AsOCl (arsenic oxychloride) (space group Pbca, No. 61) by ML-r²SCAN+rVV10 => average electron effective mass 1.0 m0
La4SbO4Cl (space group Cmmm) by ML-DFT (r2SCAN) => average electron effective mass 1.5 m0
Ba2 O6 Pd1 W1 (space group P-3m1, No. 164) by ML-DFT (r2SCAN) => average electron effective mass 3 m0
Br1 H1 Hf1 Te1 (space group Pccm, No. 49) by ML-r²SCAN+rVV10 => average electron effective mass 0.8 m0
Br5 Ge1 In1 (space group Immm, No. 71) by ML-DFT (r2SCAN) => average electron effective mass 0.4 m0
TaIrS4 (space group Pmn21) by ML-r²SCAN+rVV10 => average electron effective mass 1.1 m0
Mg1 O4 V1 Zn1 (space group C2/m, No. 12) by ML-r²SCAN+U => average electron effective mass 5 m0
Ag3(SO4)Cl (space group P-43m) by ML-DFT (r2SCAN) => average electron effective mass 0.4 m0
Cs2 I8 Sr3 (space group C2/m, No. 12) by ML-r²SCAN+rVV10 => average electron effective mass 0.5 m0
C1 F2 Mn1 O3 Sr1 (space group P63/m, No. 176) by ML-r²SCAN+U => average electron effective mass 0.8 m0
O7 Ru1 Ta1 Ti2 (space group P1, No. 1) by ML-r²SCAN+U => average electron effective mass 2.7 m0
ordered Ba3As0.5P1.5 (space group R3, No. 146) by ML-r²SCAN+rVV10 => average electron effective mass 0.3 m0